Estimated by a model fitted to DFT

| crystal | theory | remark | result |
|---|---|---|---|
| Cr(110) on HfC(001) (rock salt structure) | surrogate r2SCAN+rVV10 | this method has passed no lab check, and failed one on pairs that react | ideal work of separation (W_sep) 3.19 J m⁻² |
| SnF3(111) covered by Nb(110) | surrogate r2SCAN+rVV10 | this method failed a lab check: work of separation | separation work 1.7 J m⁻² |
| NdGaO3(110) covered by LaZn(111) | surrogate r2SCAN+rVV10 | this method failed a lab check: work of separation | separation work 2.17 J m⁻² |
| P31c Si3N4(10-10) on F-43m GaP(110) | surrogate r2SCAN+rVV10 | - | separation work 1.9 J m⁻² |
| MgBe2N2(10-11) covered by Al2TiO5(010) | surrogate r2SCAN+rVV10 | - | separation work 0.86 J m⁻² |
| BiNbO4(010) covered by FeAs2(010) | surrogate r2SCAN+rVV10 | - | separation work 0.28 J m⁻² |
| P-3m1 PdTe2(0001) on Fm-3m Pd(100) | surrogate r2SCAN+rVV10 | - | separation work 2.46 J m⁻² |
| Ac(111) covered by NbAs2(20-1) | surrogate r2SCAN+rVV10 | - | separation work 2.46 J m⁻² |